Estimated by a model fitted to DFT

P3221 SiO2(10-11) on I4/mmm XeF2(101) by ML-r²SCAN+rVV10 -> work of separation (WoS) 1.44 J m-2
Fm-3m Al(100) on P-4m2 InGaAs2(100) [zincblende (110)] by ML-r²SCAN+rVV10 (remark: this method failed a lab check: work of separation) -> work of separation (WoS) 1.11 J m-2
hexagonal NbSi2(0001)/cubic ScPt3(111) junction by ML-r²SCAN+rVV10 -> work of separation (WoS) 4.39 J m-2
Im-3m V(110) on I4/mmm TiAl3(001) by ML-r²SCAN+rVV10 -> work of separation (WoS) 4.06 J m-2
orthorhombic SrZrO3(001)/tetragonal Zn3P2(100) junction by ML-r²SCAN+rVV10 -> work of separation (WoS) 1.22 J m-2
tetragonal FePt(100)/hexagonal LiPd(10-10) junction by ML-r²SCAN+rVV10 -> work of separation (WoS) 3.29 J m-2
Fm-3m Pt(100) on I-42d AgAlS2(101) by ML-r²SCAN+rVV10 (remark: this method failed a lab check: work of separation) -> work of separation (WoS) 2.12 J m-2
rhombohedral AgScO2(0001)/cubic Si(100) junction by ML-r²SCAN+rVV10 -> work of separation (WoS) 2.03 J m-2
F-43m YPtSb(110) on Fm-3m CeO2(110) by ML-r²SCAN+rVV10 -> work of separation (WoS) 1.5 J m-2
cubic YPd3(111)/trigonal PtSe2(0001) junction by ML-r²SCAN+rVV10 -> work of separation (WoS) 1.52 J m-2
RuAl(110) in contact with PdSi(111) by ML-r²SCAN+rVV10 (remark: this method has passed no lab check, and failed one on pairs that react) -> interfacial cleavage energy 3.59 J m-2
AgMg(110) in contact with Si-terminated La2SiO5(010) by ML-r²SCAN+rVV10 (remark: this method failed a lab check: a work of adhesion's change between two substrates) -> interfacial cleavage energy 0.83 J m-2
cubic Cu3VS4(100)/cubic GaP(100) junction by ML-r²SCAN+rVV10 -> work of separation (WoS) 1.2 J m-2
rhombohedral Bi2Se3(0001)/rhombohedral RbLaS2(0001) junction by ML-r²SCAN+rVV10 -> work of separation (WoS) 0.24 J m-2
tetragonal BaMoO4(001)/cubic CsCl(100) junction by ML-r²SCAN+rVV10 -> work of separation (WoS) 0.57 J m-2
trigonal CaI2(0001)/zinc-blende AlSb(111)A junction by ML-r²SCAN+rVV10 -> work of separation (WoS) 0.18 J m-2
orthorhombic ScGe(010)/orthorhombic PtSi(101) junction by ML-r²SCAN+rVV10 -> work of separation (WoS) 2.85 J m-2
Cu(111) on NaF(001) (rock salt structure) by ML-r²SCAN+rVV10 (remark: this method failed a lab check: a work of adhesion's change between two substrates) -> interfacial cleavage energy 0.38 J m-2
Pnma NiSi(011) on P-3m1 MgBr2(0001) by ML-r²SCAN+rVV10 (remark: this method failed a lab check: work of separation) -> work of separation (WoS) 0.25 J m-2
orthorhombic NiSi(001)/hexagonal Mo2GaC(0001) junction by ML-r²SCAN+rVV10 -> work of separation (WoS) 4.46 J m-2
P63/mmc Ru2B3(10-11) on Pnnm In4Te3(010) by ML-r²SCAN+rVV10 (remark: this method failed a lab check: work of separation) -> work of separation (WoS) 1.29 J m-2
rhombohedral HgIn(10-14)/L12 HfIr3(111) junction by ML-r²SCAN+rVV10 -> work of separation (WoS) 2.66 J m-2
rhombohedral BaTiO3(11-20)/cubic RbGeI3(100) junction by ML-r²SCAN+rVV10 -> work of separation (WoS) 0.48 J m-2
rock-salt KF(100)/cubic BaZrO3(100) junction by ML-r²SCAN+rVV10 -> work of separation (WoS) 0.88 J m-2